Rough figures, taken from calculations and perturbed at random.

In the approximate HSE06 with spin–orbit coupling description of Sb for Si in plane 5 (site 1, with 4 Si as neighbours) at a contact of amorphous Ti0.50Si0.50 on Si, sample 14, the segregation energy from the bulk is -0.04 eV.
Entry for substitutional In on Ge site 4, coordinated by 1 Ti, 1 Ge and 3 Si, in atomic layer 3 of the Si0.5Ge0.5/amorphous Ti0.33(Si,Ge)0.67 interface (sample 4): approximate r2SCAN (VASP, relaxed, cells: 2, spin orbit: False) segregation energy from the bulk = -0.5 eV.
The approximate HSE06 data give the transition level above valence band (+1/0) for the Mg-vacancy pair (Mg_B–v_N) in h-BN (P63/mmc) as about 0.32 eV.
Here the segregation energy (from the interior of In0.5Al0.5As) for substitutional Mg on the Al, Ga or In site at the In0.5Al0.5As/In0.5Ga0.5As(001) heterointerface (0.72×10¹⁴ per cm²) is given by approximate r2SCAN as -0.13 eV.
Modelling the Si-Si pair (Si_Hf–Si_Hf) in zircon-type HfO4Si with approximate HSE06, one finds that the binding energy (positive if they attract) (between neutral defects) is about 1.08 eV.
For sample 3 of the Si0.5Ge0.5/amorphous Ni0.50(Si,Ge)0.50 junction with Si replaced by P at site 3 of plane 1 (neighbour shell of 3 Ni, 2 Ge and 1 Si), the shift of the electron barrier expected from approximate HSE06 with spin–orbit coupling is -0.1 eV.
Next is Fm-3m Au(111) on Aea2 Si2CN4(100) (remark: this method failed a lab check: a barrier's change between two metals on one substrate), where approximate r2SCAN+rVV10 with HSE06 band edges puts the hole barrier at 1.5 eV.
For Cu Σ11(113) with C_i at GB site 2 and C_Cu at the loose GB site (cell ×4), approximate r2SCAN gives the segregation energy per defect as -0.82 eV.
The approximate r2SCAN+rVV10 number for the work of separation of WS2 (0001)/KO (111) is about 0.15 J/m².
Method: approximate r2SCAN (VASP, relaxed); property: shift of the electron barrier; structure: substitutional Ga on Ge site 4, coordinated by 2 Ti, 1 Ge and 2 Si, in atomic layer 1 of the Si0.5Ge0.5/amorphous Ti0.33(Si,Ge)0.67 interface (sample 4); value: about 0.0 eV.
Modelling interstitial Cu at the AlAs/GaAs(001) interface (1.56×10¹⁴ per cm²) with approximate HSE06, one finds that the segregation energy (from the interior of GaAs) is about -0.13 eV.
Checked the approximate dielectric-dependent hybrid with spin–orbit coupling hole barrier from the first layer into the second for the junction between NaxAg1−xNbO3 (x = 0.5) and KTaxNb1−xO3 (x = 0.75) grown on Na0.5Ag0.5NbO3(001) and got about 0.95 eV.
In the case of substitutional Sn on the Al, Ga or In site at the In0.5Al0.5P/In0.5Ga0.5P(001) heterointerface (1.55×10¹⁴ per cm²), the energy relative to the main interface site (in place of Ga, in the interior of In0.5Ga0.5P) from approximate HSE06 is 0.03 eV.
Next is Se replacing Ge or Si at the interface between Si0.75Ge0.25 and the Si(001) substrate (1.69×10¹⁴ per cm²) (remark: the alloy is an ordered stand-in), where approximate r2SCAN puts the segregation energy (from the interior of Si) at about -0.05 eV.
The electron barrier from the lower sheet into the upper obtained with approximate r2SCAN+rVV10 with HSE06 band edges for monolayer LaOCl stacked on monolayer CdCl2 is 1.39 eV.
With approximate r2SCAN+rVV10 with HSE06 band edges, the hole barrier from the lower sheet into the upper for monolayer Sb2Te3 stacked on monolayer MgPSe3 (remark: this method failed a lab check: barrier for holes) is about -1.38 eV.
The top of the highest hop in which the guest moves for vacancy-assisted diffusion of substitutional Sc on Zr sites in monoclinic O2Zr (q = -5) (remark: The guest and the vacancy have formal charges of one sign, so they may repel, and be kept together only by the definition), according to approximate HSE06, is about 2.80 eV.
